Estimated by a model fitted to DFT

## HfO2 (Pca21), Ag migration by the interstitial mechanism, polar orthorhombic, charge -1
ML-predicted r2SCAN results
migration barrier: 1.21 eV